Estimates, from a fitted model

# ML-estimated volume per atom [Å³]; ML-estimated heat conductivity [W/(m K)]; ML-estimated formation enthalpy [eV per atom]
GdS₂Os₃ | 16.90 11.5 -0.60
Ce₂AlGe₃ | 22.8 1.63 -0.74
Rb₂MgP₂WO₁₀ | 14.68 1.69 -2.58
AgErGeO₄ | 13.88 1.93 -2.30
CsSbCl₃F₂ | 27.7 0.63 -1.83
BaAl₂S₂O₂ | 19.62 2.00 -2.65
Rb₂Nb₃SnCl₂₁ | 28.1 0.69 -1.52
PbSi₃Rh [P4/nbm] | 17.91 12.3 -0.22
K4Ni4Cl10O | 22.7 1.15 -1.53
AgIn₂.₇Al₀.₃P₂Se₂ | 25.6 1.40 -0.43
CdV₃Al₃O₁₂ | 13.26 3.09 -2.72
Ta₅Bi₄ | 22.8 4.77 -0.03
Yb₁₁Zr₄Se₂₂ | 24.7 0.97 -1.86
KRbSO4 | 16.49 1.13 -2.12
H₄O₆F | 9.89 1.84 -0.35
LaCu₄Ge | 16.22 17.5 -0.32